Estimates, from a fitted model

Columns: ML-estimated C_44 [GPa]; ML-estimated thermal conductivity κ [W/(m K)]; ML-estimated melting point [kelvin]; ML-estimated Young's modulus [GPa]; ML-estimated mean atomic volume [Å³]
FeCoMn: 118 39 1566 199 11.97
Cu3Cr2(GeO4)3: 73 4.3 1650 186 10.44
Ta4C2.5996N0.0804: 166 31 3424 411 12.46
K0.8Mo0.2: 2.20 26 535 5.4 58.3
GdTa0.9Nb0.1O3: 78 4.3 2310 212 12.92
NiBrF: 10.2 4.4 1126 49.1 17.64
Tb3Tl: 29.7 6.5 1535 62 28.3